Estimates, from a fitted model

For each compound: ML-estimated ΔH_f [eV/atom]; ML-estimated modulus of compression [GPa]; ML-estimated atomic volume [Å³]
La0.2Ce1.8C3.025: -0.37, 101, 15.91
Cl6ErNaTl2: -1.9, 20.9, 28.3
BrCsH2O2: -1.1, 13.4, 19.60
Ge3La: -0.58, 67, 21.6
CsPbI1.1Br1.9: -1.3, 14.1, 41.1
BaFeGe2O6 (C2/c): -2.2, 90, 13.85
GdO2: -3.3, 160, 13.23
Ge7Rb: -0.06, 52, 23.4